Estimates for ideal, clean interfaces

## face-centered cubic Ag(110)/CuAu-type NbIr(101) interface
surrogate r²SCAN+rVV10 results
interfacial work of separation: 2.44 J/m²

## cubic BaSnO3(110)/tetragonal PbTiO3(100) interface
surrogate r²SCAN+rVV10 results
interfacial work of separation: 1.81 J/m²

## orthorhombic NiGe(001)/orthorhombic CaTiO3(010) interface
surrogate r²SCAN+rVV10 results
remark: this method failed a lab check: work of separation
interfacial work of separation: 0.97 J/m²

## tetragonal BaAl2Te4(100)/orthorhombic BaAu2P4(001) interface
surrogate r²SCAN+rVV10 results
interfacial work of separation: 0.61 J/m²